{"formula": "KAgV4P2S20", "sg": "P1", "xc": "ML-HSEsol", "static dielectric constant ε_0": 8}
{"formula": "monoclinic sodium hafnate", "sg": "C2/m, monoclinic", "xc": "ML-DFT (r2SCAN)", "static dielectric constant ε_0": 13}
{"formula": "orthorhombic CaHf2SnS6", "sg": "Pmn2_1, orthorhombic", "xc": "ML-HSEsol", "static dielectric constant ε_0": 36}
{"formula": "triclinic Ca2TmRuO6", "sg": "P-1, triclinic", "xc": "ML-r2SCAN and HSE06", "static dielectric constant ε_0": 23}
{"formula": "trigonal In2RuO5", "sg": "P-3m1, trigonal", "xc": "ML-r2SCANh", "static dielectric constant ε_0": 16}
{"formula": "rhombohedral Th3P2Te6", "sg": "R-3m, rhombohedral", "xc": "ML-r2SCAN+rVV10", "static dielectric constant ε_0": 20}
{"formula": "monoclinic Tl2CaUSe4", "sg": "P2_1/c, monoclinic", "xc": "ML-r2SCAN and r2SCAN+rVV10", "static dielectric constant ε_0": 19}
{"formula": "cubic magnesium metavanadate", "sg": "P2_13, cubic", "xc": "ML-DFT (r2SCAN)", "static dielectric constant ε_0": 9}
{"formula": "orthorhombic Ga2MgGeO6", "sg": "Pca2_1, orthorhombic", "xc": "ML-hybrid DFT (HSE06)", "static dielectric constant ε_0": 12}
{"formula": "rhombohedral Zr8Ti7Sn14O44", "sg": "R3m, rhombohedral", "xc": "ML-r2SCANh", "static dielectric constant ε_0": 39}
{"formula": "triclinic Li2ZrAl2GeO8", "sg": "P-1, triclinic", "xc": "ML-DFT (r2SCAN)", "static dielectric constant ε_0": 11}
{"formula": "Zn2HfSe4", "sg": "R-3", "xc": "ML-DFT (r2SCAN)", "static dielectric constant ε_0": 17}